Within ML-r²SCAN, FePd₆Bi (P4/mmm) is found to have a Drude plasma frequency of 2.58 eV.

N vacancy in SrSiN2 (Cmce) was studied in ML-r2SCAN with HSE06 band edges (remark: further charges may be stable), where its (0/-) acceptor level above the valence band equals 3.35 eV.

Within ML-r²SCAN, Hf₂Zr₂C₃O (R3̄m) is found to have a modulus of rigidity of 162 GPa.

Within ML-r²SCAN, the OsO₂/ZnS(110) interface is found to have a γ_int of -0.09 J/m^2.

La3Ga5O12 (Ia-3d) was studied in ML-r²SCAN (remark: without LO-TO splitting), where its ω_max(Γ) equals 706 cm^-1.

Al₀.₈₇₅Ga₀.₁₂₅As/Hg₀.₃₇₅Zn₀.₃₁₂₅Cd₀.₃₁₂₅S on a (001) Si₀.₂₅Ge₀.₇₅ substrate was studied in ML-HSE06 + SOC (remark: this method failed a lab check), where its valence band offset (Al₀.₈₇₅Ga₀.₁₂₅As relative to Hg₀.₃₇₅Zn₀.₃₁₂₅Cd₀.₃₁₂₅S) equals 0.70 eV.

Within ML-r²SCAN, amorphous Co70Fe16B14 (remark: a learned potential made the glass; the modulus is about 15% above a fully relaxed glass's) is found to have an elastic modulus (E) of 167 GPa.

Within ML-r²SCAN, the (100) surface of CuAsBr4 (P-1) (from the bulk band edges) is found to have an IP of 5.78 eV.